Rough figures, taken from calculations and perturbed at random.

Entry for an Al atom occupying a Si lattice site adjacent to a C atom occupying an O lattice site in α-quartz SiO2 (No. 154) (remark: Al_Si–C_O(+3) may not be converged): approximate HSE06 (+1/+3) defect level below the bottom of the conduction band = about 5.90 eV.
We consider substitutional Be on Ge or Si sites at the Si0.75Ge0.25/Si(110) interface (1.19 x 10^14 cm^-2) (remark: the alloy is an ordered stand-in), for which the approximate r2SCAN ΔE_seg (bulk Si → interface) is about -0.3 eV.
For the Si0.75Ge0.25/Si(001) heterojunction with Cl incorporated interstitially at the interface (0.84 x 10^14 cm^-2) (remark: the alloy is an ordered stand-in), approximate r2SCAN gives the ΔE_seg (bulk Si → interface) as -0.06 eV.
Property: complex binding energy ((Zn_Ga–H_i)^{0} formed from Zn_Ga^{-1} + H_i^{+1}, positive if bound); system: Zn on Ga's site next to interstitial H in zinc-blende GaAs (F-43m); approximate HSE06 value: about 0.71 eV.
Within the approximate r2SCAN with hybrid band edges approximation, the ΔE_v (hole barrier) for a-Dy0.8Al0.2O1.5 on top of 1L-MoS2 (remark: a learned potential made the glass; this method failed its lab check; 4f levels left out) takes the value about -0.07 eV.
When a S atom occupying an O lattice site adjacent to a W atom occupying a Hf lattice site in monoclinic HfO2 (No. 14) (remark: a level of S_O–W_Hf may be missing) is treated with approximate HSE06, the complex binding energy (neutral pair from neutral constituents, positive if bound) is about 1.3 eV.
Result for a F atom occupying an O lattice site adjacent to a Si atom occupying an In lattice site in bixbyite In2O3 (No. 206), approximate HSE06 level, complex binding energy (neutral pair from neutral constituents, positive if bound): about 0.33 eV.
The approximate r2SCAN prediction for the three-dimensional diffusion barrier (upper limit) of interstitial O diffusion in 4H-SiC (doubly negative) is 3.48 eV.
Next is lead occupying the germanium site at the interface of GaAs grown on (110)-oriented germanium (1.46 x 10^14 cm^-2), where approximate HSE06 puts the band offset shift (GaAs − Ge) at about 0.06 eV.
For the energy of the lowest-lying structure found with net charge 0 and pair distance 4.95 Å, referenced to the closest pair of F on O's site next to Li on Zn's site in InGaZnO4 (P2/m, an ordered alloy), approximate r2SCAN yields 0.51 eV.
Turning to Ga on Mg's site next to Na on Mg's site in MgO (Fm-3m), the approximate HSE06 complex binding energy (neutral pair from neutral constituents, positive if bound) amounts to 5.49 eV.
In the case of C on N's site next to a vacancy of O in Si2N2O (Cmc21) (remark: at or just beyond a band edge in HSE06), the (-3/-2) defect level above the top of the valence band from approximate HSE06 is about 7.14 eV.
We consider H migration by the interstitial mechanism in Al2O3 (C2/m, θ-phase, charge -1), for which the approximate r2SCAN migration barrier along [0 1 0] is 1.23 eV.
